Estimates, from a fitted model

# ML-estimated enthalpy of formation [eV atom⁻¹]; ML-estimated Debye temperature [K]; ML-estimated thermal conductivity κ [W/(m K)]
LaBrS is -2.5 224 1.09
Fe4Co4SnS6F12 is -1.8 333 2.16
Ba2MnIn is -0.20 135 1.08
Cs2TaBr6 (space group Fm-3m) is -1.6 102 0.450
PbLu2O4 is -3.0 295 2.21
K2SiCl6 is -1.8 198 0.93
K2PdBr0.39Cl3.61 (space group P4/mmm) is -1.6 185 1.15
RbGaF4 is -3.1 334 2.55
AgFe is 0.25 276 52
strontium bromate is -0.8 257 1.63
AlMg2Ti is -0.15 496 40.4
Ba3SrPbS6O18 is -2.1 284 1.20
MgH8SeO8 is -1.3 400 1.30
Eu3PdAg2F15 is -2.9 240 1.24
PPd is -0.49 295 17.7
In7Se10 is -0.61 178 1.40
Cu0.8Ag0.2I is -0.34 152 0.77
HoCd4 is -0.28 207 34.8
As1.5P0.5 is -0.01 244 5.8
K4Te3Cl14 is -1.3 165 0.62
YPd is -0.9 244 47.6
Mg3Mn2 is 0.01 378 7.6
CaFeSiO4F (space group #15) is -2.9 574 4.72
GaH4Ga3 is 0.00 291 10.4
VIr2 is -0.40 395 28.4
RuPO4 is -1.8 498 9.2
KNiBr3 (space group #194) is -1.2 157 1.02
Mn2TeBr4Cl4 is -1.0 150 0.78
Dy5Ni2Ga4 is -0.66 269 8.8
Ti4Sn is -0.30 346 3.88
CoMn5 is -0.08 436 13.8
ScTc2 is -0.28 313 20.8